Surrogate-model predictions

According to ML-r2SCAN+rVV10, P63/mmc Ti2GaC(0001) on R-3c Cr2O3(01-12) (remark: this method failed a lab check: work of separation) has a work of separation of 4.51 J/m².
At the ML-r2SCAN+rVV10 level, hexagonal NbSi2(0001) deposited on hexagonal CdS(0001)A (remark: this method failed a lab check: work of separation) shows a work of separation of 1.39 J/m².